Estimates, from a fitted model

Columns: ML-estimated highest zone-centre phonon frequency [cm⁻¹]; ML-estimated Debye temperature [kelvin]; ML-estimated bulk modulus [GPa]
Ho4Te3 168 195 59
Mg$_{2}$V$_{0.88}$As$_{1.12}$O$_{7}$ 1051 523 85
Cu$_{3}$O$_{4}$Ti 732 373 123
H$_{24}$Mn$_{3}$N$_{12}$O$_{8}$P$_{2}$ 3222 369 26.4
orthorhombic Sr$_{2}$HoFeO$_{5}$ (strontium holmium iron oxide) [Ima2] 688 405 118
Tm-Ru-In compound TmRu$_{2}$In$_{2}$ 256 238 118
Cs2Y2C2N2O5 1795 269 50
NiN$_{2}$ (nickel pernitride) 1133 632 208
TlZnCl$_{3}$ (thallium zinc chloride) 288 154 18.9
BeHg$_{2}$Se$_{3}$ (beryllium mercury selenide) 517 186 59
BiBr$_{7}$Sc$_{2}$Se 276 150 19.4
O$_{5}$Pr$_{2}$Si 948 411 110
BaGa2Te4 234 167 24.1
Ca2PHO5 [Pnnm] 2428 508 75
MnSnF$_{4}$ (manganese tin fluoride) 474 268 41.8
FFeO$_{2}$ 837 396 45.8